Values estimated by a neural network for materials that may not exist

We ran ML-r²SCAN+rVV10 on AsCsLi2 (Pmmn, #59) and found that its E_form is -0.7 eV atom⁻¹.

We ran ML-r²SCAN on the (111) surface plane of Ni3Ru3Ta2 (Pmmm, #47) and found that its work function Φ is 4.6 eV.

When the (011) surface of AgTa3O8 (Ibam) (from the bulk band edges) is calculated with ML-r²SCAN, the ionization potential (IP) is 7.4 eV.

When In0.0625Al0.9375P/Al0.3125Ga0.6875As0.875Sb0.125 on In0.3125Ga0.6875P(001) is calculated with ML-HSE06 + spin-orbit coupling (remark: this method failed a lab check), the Ev(In0.0625Al0.9375P) - Ev(Al0.3125Ga0.6875As0.875Sb0.125) is -1.1 eV.

We ran ML-r²SCAN+rVV10 with HSE06 band edges on the LaAlO3(10−10)/Sn(100) interface and found that its electron barrier height is 1.6 eV.

When the (10-1) surface plane of O4PtRu (P2/m, #10) is calculated with an ML model of the study of adsorption in HSE06+D4 (starting from r²SCAN's structures), the energy change on oxygen adsorption using the HSE06 hybrid functional with Grimme's D4 dispersion is 2.3 eV.

When the (111) surface of Zr3Na3O (Fd-3m) is calculated with ML-r²SCAN, the surface energy γ is 0.5 J m-2.

We ran an ML model of a learned potential on amorphous Si60Mg38Ti2 oxynitride with 25% N and found that its specific mass is 2.7 g/cc.